Read every value below as a machine-learned estimate of what the stated method would give, not as a calculation or measurement. Some random noise has been added.

We consider substitutional C at the interface that Ge(111) forms with Gd3Si5 (remark: an idealized interface), for which the estimated r2SCAN solute segregation energy (energy with the dopant at its preferred interface site less that with it in the semiconductor) is -0.5 eV.
Going by estimated r2SCAN, the segregation energy per atom (most stable interface position minus a position inside the semiconductor) for the Al_Si substitutional defect at the plane of contact between TiGa3 and Si(001) (remark: an idealized interface) should be -1.1 eV.
Evaluating the minimum segregation energy (interface minus semiconductor interior, at the most favourable site) for one Be atom in place of a host Ge atom at the junction of Mo3Si and Ge(111) (remark: an idealized interface) with estimated r2SCAN gives about -1.0 eV.
Estimated minimum segregation energy (interface minus semiconductor interior, at the most favourable site) for N on the Si sublattice where CoSi2 meets SiGe(110) (remark: an idealized interface) (estimated r2SCAN): -1.0 eV.
The table lists the estimated r2SCAN dopant segregation energy (best interface site relative to the semiconductor interior, negative if the interface is preferred) for Zn occupying one Si site in the interfacial region of Pb (fcc)/Si(110) (remark: an idealized interface) as about -1.48 eV.
This section concerns the NiGe/Si(111) interface with a single Pt interstitial (remark: an idealized interface), whose interfacial dopant segregation energy in estimated r2SCAN is -2.00 eV.
We consider Te substituting for Si at the interface of Si3Ge(001) with an overlayer of amorphous Ga2O3 (remark: an idealized interface; a learned potential made the glass), for which the estimated r2SCAN interface segregation energy (referenced to the dopant inside the semiconductor, negative if the best interface site attracts it) is -0.9 eV.
Within the estimated r2SCAN approximation, the solute segregation energy (energy with the dopant at its preferred interface site less that with it in the semiconductor) for W on Ge(110) with a single Mn interstitial at the interface (remark: an idealized interface) takes the value about -3.4 eV.
